A fitted model's guesses for possibly hypothetical materials (not simulated directly):

Q: What does ML-r2SCAN+rVV10 give for Pm-3m TbMg(100) on Pbam Ca2SnO4(111) (remark: this method failed a lab check)?
A: The work of separation is 2.68 J/m².

Q: What does ML-r2SCAN, quasi-harmonic to first order give for orthorhombic SrLaAl3O7 (space group Cmm2)?
A: The mean linear thermal expansion at 300 K by r2SCAN is 6.8 10⁻⁶/K.

Task: estimate the ML-HSE06 result for tetragonal KHoO2 (space group I4_1/amd) (remark: 4f levels left out).
Answer: predicted band gap 5.39 eV

Q: What does ML-r2SCAN+rVV10 with HSE06 band edges give for a rhombohedral KYS2 (10-11)/tetragonal Bi2O2Te (101) junction?
A: The valence offset (film less substrate) is -1.37 eV.